Nb3Pb/β-Ga2O3(-201) metal-semiconductor junction by ML-r2SCAN with HSE06 band edges (remark: this method failed a lab check) => electron barrier -0.01 eV
(100) SbSe3Tl3 surface [P2_13] by ML-r2SCAN+rVV10 => ionization energy 4.82 eV
Al0.0625Ga0.9375As0.5Sb0.5/CdS0.75Se0.125Te0.125 grown on InP(001) by ML-HSE06 with spin–orbit coupling (remark: this method failed a lab check) => hole barrier from the first layer into the second 1.23 eV
cubic sodium chloride (100)/PtSe(100) (Pnma) heterostructure by ML-r2SCAN+rVV10 with HSE06 band edges => valence offset (film less substrate) -2.79 eV
glassy Ga21S29Se24Te26 by ML-r2SCAN with HSE06's shift (remark: a learned potential made the glass; this method failed a lab check) => predicted Tauc gap 0.86 eV
amorphous In11Ge8Se81 by ML-r2SCAN+rVV10 (remark: a learned potential made the glass) => Young's modulus 16.9 GPa
Ag3Sc on amorphous SiO2 by ML-DFT (r2SCAN) (remark: a learned potential made the glass) => unrelaxed work of separation 1.06 J/m²
In0.75Al0.25As0.125P0.875/InAlP (31.25% In) grown on GaAs(110) by ML-HSE06 with spin–orbit coupling (remark: this method failed a lab check) => electron barrier from the first layer into the second -0.03 eV
Ni(111) on Zr-ended CaZrO3(010) (orthorhombic perovskite structure) by ML-r2SCAN+rVV10 with HSE06 band edges => electron barrier 2.45 eV
In0.1875Al0.0625Ga0.75As/GaAsSb (25% Sb) grown on InP(001) by ML-HSE06 with spin–orbit coupling (remark: this method failed a lab check) => electron barrier from the first layer into the second 0.11 eV
Ga4Hf3Ge2O16 [C2/m] by ML-DFT (r2SCAN) => electronic permittivity 3.82
hexagonal hafnium(10-11)/trigonal Mg4Nb2O9(0001) by ML-r2SCAN+rVV10 with HSE06 band edges (remark: this method failed a lab check) => electron barrier 0.50 eV
VIr/zinc oxide (000-1) metal-semiconductor junction by ML-DFT (r2SCAN) => interface energy -0.53 J/m²
(11-1) Al3C3V2W4 surface [C2/c] by ML-DFT (r2SCAN) => work function 4.19 eV
AlNNd2O5Ti [P2_1/m], fluorine dopant on an oxygen site (F_O) by ML-hybrid DFT (HSE06) (remark: further charges may be stable; 4f levels left out) => transition level above valence band (+1/0) 3.04 eV
cubic LuRh2(100)/orthorhombic GeAsSe(001) by ML-r2SCAN+rVV10 with HSE06 band edges (remark: this method failed a lab check) => electron barrier 1.30 eV